Surrogate-model predictions

ML-predicted HSE06 run on fluorite CaF2, substitutional B on the Ca site next to the Ca monovacancy (remark: shallow levels aren't counted) finished: thermodynamic charge transition level (+1/0) from the valence band = 1.32 eV
ML-predicted HSE06 run on cubic In2O3, Fe on the In site next to an extra, interstitial Li atom finished: neutral-state association energy = 0.82 eV
surrogate HSE06 run on α-Al2O3, Sn on Al's site next to interstitial Ni finished: energy lowering upon pairing, Sn_Al(+1) + Ni_i(0) → Sn_Al–Ni_i(+1) = 0.61 eV
ML-estimated HSE06 run on wurtzite AlN, Ca_Al-N_i complex (remark: shallow levels aren't counted) finished: position of the +2/+1 level above the VBM = 1.05 eV
surrogate HSE06 run on α-quartz GeO2, F interstitial beside a N_O substitution (remark: shallow levels aren't counted) finished: energy of the +1/0 transition below the conduction band bottom = 3.31 eV
ML-estimated HSE06 run on 2H-MoS2 (space group P63/mmc), Y occupying one Mo site and an extra F atom between lattice sites side by side (remark: shallow levels aren't counted) finished: -1/-2 level relative to the VBM = 0.33 eV
surrogate HSE06 run on rhombohedral perovskite LaAlO3, K_Al-Zr_La complex finished: charge-conserving binding energy for K_Al(0) + Zr_La(+1) → K_Al–Zr_La(+1) = 0.86 eV
ML-HSE06 run on hexagonal La2O3, Nb_i with charge +5 finished: migration energy = 1.73 eV
ML-predicted HSE06 run on zircon-type HfSiO4, Ga_Hf-V_Si pair finished: binding energy for Ga_Hf(+1) + v_Si(0) → Ga_Hf–v_Si(+1) = 1.5 eV
surrogate HSE06 run on zinc-blende BAs, interstitial C atom adjacent to one Fe atom in place of a host B atom finished: binding energy (attraction positive) for Fe_B(+1) + C_i(0) → Fe_B–C_i(+1) = 0.93 eV
ML-predicted HSE06 run on α-quartz SiO2, Ba on Si's site next to interstitial Na finished: binding energy (positive if they attract) (Ba_Si(-2) + Na_i(+1) → Ba_Si–Na_i(-1)) = 2.71 eV
estimated HSE06 run on ZrSiO4 (space group I41/amd), substitutional Sn on the Si sublattice paired with interstitial Mn (remark: shallow levels aren't counted) finished: -1/-2 level, VBM-referenced = 5.95 eV
ML-HSE06 run on c-BN, Ga at a site normally held by B in the first coordination shell of the Fe_B substitutional defect finished: association energy for Fe_B(+2) + Ga_B(0) → Fe_B–Ga_B(+2) = 0.2 eV
ML-HSE06 run on ferroelectric orthorhombic HfO2, rhenium replacing a hafnium atom paired with tungsten replacing a hafnium atom finished: complex binding energy for total charge -3 = 0.42 eV
ML-HSE06 run on wurtzite GaN, C_N-Ca_Ga complex finished: binding energy for all-neutral constituents = 0.76 eV
ML-predicted HSE06 run on wurtzite BeO, C interstitial in charge state 0 finished: rate-limiting migration barrier = 2.13 eV
ML-estimated HSE06 run on Si2N2O (space group Cmc21), nearest-neighbour configuration of a single F atom replacing O and a single Na atom replacing Si (remark: shallow levels aren't counted) finished: E_C − ε(-2/-4) = 0.46 eV
ML-HSE06 run on monoclinic ZrO2, Cl-on-O substitution and one P atom in place of a host O atom on neighbouring sites finished: binding energy (positive if they attract) (Fermi level at mid-gap) = 0.51 eV
surrogate HSE06 run on rutile TiO2, Al_Ti-C_Ti complex (remark: shallow levels aren't counted) finished: transition level above valence band (+2/+1) = 0.42 eV
ML-HSE06 run on tetragonal SrTiO3 (space group I4/mcm), 1NN complex of B on the Ti sublattice with a single W atom replacing Ti (remark: shallow levels aren't counted) finished: transition level above valence band (0/-1) = 3.34 eV
estimated HSE06 run on 4H-SiC (space group P63mc), complex of O substituting for C and a Sb atom occupying a C site (remark: shallow levels aren't counted) finished: thermodynamic charge transition level (+3/+1) from the valence band = 1.28 eV
estimated HSE06 run on diamond-cubic Ge, substitutional vanadium paired with a cobalt interstitial defect finished: binding energy (positive if they attract) (Fermi level at the conduction band's bottom) = 0.72 eV
ML-estimated HSE06 run on diamond cubic Si, interstitial Fe atom and an interstitial Ni atom side by side finished: binding energy (positive if they attract) (Fermi level at the conduction band's bottom) = 0.18 eV
estimated HSE06 run on zinc-blende GaAs, As on Ga's site next to La on Ga's site finished: pair binding energy at total charge +1 = 0.17 eV
ML-predicted HSE06 run on zinc-blende ZnTe, niobium substituting for zinc beside lanthanum at a zinc site (remark: shallow levels aren't counted) finished: ε(+1/0) above the valence band maximum = 1.52 eV
ML-HSE06 run on ZnSe (space group F-43m), migration of interstitial P, zinc-blende, charge +1 finished: migration energy = 0.85 eV
ML-estimated r2SCAN run on NiSi2, La_Si with a neighbouring V_Si, fluorite-type finished: migration barrier = 2.16 eV
estimated HSE06 run on diamond (C), first-neighbour pair formed by S on the C sublattice and the Fe_C substitutional defect finished: binding energy for all-neutral constituents = 3.41 eV
estimated r2SCAN run on TiN (space group Fm-3m), Ga on the N site paired with a N vacancy, rock-salt finished: diffusion barrier = 3.6 eV
estimated HSE06 run on InGaZnO4 (space group P2/m), germanium at a zinc site paired with a vacant gallium site, an ordered alloy finished: binding energy associated with Ge_Zn(+2) + v_Ga(-2) → Ge_Zn–v_Ga(0) = 1.79 eV
surrogate HSE06 run on zinc-blende SiGe (space group F-43m), As on Ge's site next to interstitial vanadium (V, which isn't a vacancy), an ordered alloy finished: pairing energy for neutral defects (> 0 is attractive) = 0.47 eV
surrogate r2SCAN run on InP (space group F-43m), migration of interstitial oxygen, zinc-blende, charge -2 finished: migration barrier = 1.78 eV